Machine-learning estimates, not calculations

ML-estimated r²SCAN+rVV10 gives a film of half-Heusler VFeSb(110) on orthorhombic CaNb2O4(100) a work per unit area to separate the interface into two free surfaces of 1.6 J/m2.
ML-estimated r²SCAN+rVV10 predicts that a film of hexagonal InGaO3(10-12) on chalcopyrite AgAlTe2(101) has a work per unit area to separate the interface into two free surfaces of 1.17 J/m2.